HgC4N6 (space group Pnma), neutral vacant C site (Vac(C)), C-rich | ML-r2SCAN+rVV10 | formation energy: 0.78 eV
BaSrGa4O8 (space group Imm2), neutral Sr vacancy, Sr-rich | ML-r²SCAN | formation energy: 10.91 eV
YZrSn2 (space group Fm-3m), neutral vacant Zr site (Vac(Zr)), Zr-rich | ML-GGA-PBEsol | formation energy: 1.49 eV
In7Be21P7Se11S22 (space group P-3m1), neutral vacant Be site (Vac(Be)), Be-rich | ML-r2SCAN+rVV10 | formation energy: 2.19 eV